Neural-network predictions for real and hypothetical materials:

Calculations on HfO2 with a crystalline Hf3TiN4 metal gate, with 2 interfacial O atoms per nm² with ML-r²SCAN (remark: a learned potential made the glass; this method failed a lab check) yield an effective gate work function φm,eff of 3.73 eV.
Calculations on the SnAg2CaTe4(3 -1 0) surface in #2 (from the bulk band edges) with ML-HSE yield an ionisation energy of 5.45 eV.
With ML-r²SCAN, we obtain for HfBa3Se5 in #1 (remark: without LO-TO splitting) a highest phonon wavenumber at q = 0 (without LO–TO splitting) of 233 cm-1.
With ML-r²SCAN, we obtain for the HfUK2N4(1 0 2) surface in #10 (from the bulk band edges) an ionisation energy of 2.95 eV.
With ML-r2SCAN+rVV10, we obtain for Cs8OCl3F3 in #166 an electron effective mass m* of 0.50 mₑ.
With ML-r2SCAN+rVV10 with HSE06 band edges, we obtain for trigonal MgBe2N2(0001) with a hexagonal C(0001) overlayer, coincidence cell 4 (remark: this method failed a lab check) a φBn of 4.32 eV.
Calculations on the Sc5Si2Te3(0 1 0) surface in #12 with ML-r²SCAN yield a work function of 3.84 eV.
With ML-r2SCAN+U, we obtain for Co2CaP2 in #139 (remark: without LO-TO splitting) a highest phonon wavenumber at q = 0 (without LO–TO splitting) of 385 cm-1.